Surrogate-model predictions for real and hypothetical materials:

Task: estimate the ML-r2SCAN+U shifted to the HSE06 gap result for Fe2Li3O12Sb3 (space group P21/c).
Answer: photon energy hν at the 1 per micron onset of direct absorption 3.87 eV

Task: estimate the ML-r2SCAN+rVV10 shifted to the HSE06 gap result for BaI6K4 (space group Cmcm).
Answer: photon energy hν at the 1 per micron onset of direct absorption 4.82 eV

Task: estimate the ML-r2SCAN shifted to the HSE06 gap result for Ba6CuNi2F18 (space group P21212).
Answer: photon energy hν at the 1 per micron onset of direct absorption 5.24 eV

Q: What does ML-r2SCAN shifted to the HSE06 gap give for INdO8Sc2 (space group Cmmm)?
A: The photon energy hν at the 1 per micron onset of direct absorption is 4.39 eV.

Task: estimate the ML-r2SCAN+rVV10 shifted to the HSE06 gap result for Br8MnNa2Np (space group P1).
Answer: photon energy hν at the 1 per micron onset of direct absorption 2.14 eV

Q: What does ML-r2SCAN+U shifted to the HSE06 gap give for CdCr2F12Li2Mg (space group I-4m2)?
A: The photon energy hν at the 1 per micron onset of direct absorption is 6.00 eV.

Q: What does ML-r2SCAN+rVV10 shifted to the HSE06 gap give for CN9 (space group P-1)?
A: The photon energy hν at the 1 per micron onset of direct absorption is 4.44 eV.

Q: What does ML-r2SCAN+rVV10 shifted to the HSE06 gap give for B8H8I2O (space group P21)?
A: The photon energy hν at the 1 per micron onset of direct absorption is 4.33 eV.

Q: What does ML-r2SCAN+U shifted to the HSE06 gap give for Ni5S6TeO24 (space group R3)?
A: The photon energy hν at the 1 per micron onset of direct absorption is 2.19 eV.

Q: What does ML-r2SCAN+U+rVV10 shifted to the HSE06 gap give for RbCdCrF6 (space group Cc)?
A: The photon energy hν at the 1 per micron onset of direct absorption is 5.93 eV.

Task: estimate the ML-r2SCAN shifted to the HSE06 gap result for F6Li2Zr (space group C2/c).
Answer: photon energy hν at the 1 per micron onset of direct absorption 8.47 eV

Task: estimate the ML-r2SCAN+rVV10 shifted to the HSE06 gap result for O13P2Sr8 (space group C2/m).
Answer: photon energy hν at the 1 per micron onset of direct absorption 5.14 eV

Task: estimate the ML-r2SCAN+U shifted to the HSE06 gap result for F6K2MgMn (space group Fm-3m).
Answer: photon energy hν at the 1 per micron onset of direct absorption 7.68 eV

Q: What does ML-r2SCAN shifted to the HSE06 gap give for O5Rh2S2Ti2 (space group I4/mmm)?
A: The photon energy hν at the 1 per micron onset of direct absorption is 1.78 eV.

Task: estimate the ML-r2SCAN+rVV10 shifted to the HSE06 gap result for Ag2RbSc3Te6 (space group Pmn21).
Answer: photon energy hν at the 1 per micron onset of direct absorption 1.48 eV

Q: What does ML-r2SCAN+rVV10 shifted to the HSE06 gap give for SSeTh (space group P63mc)?
A: The photon energy hν at the 1 per micron onset of direct absorption is 3.10 eV.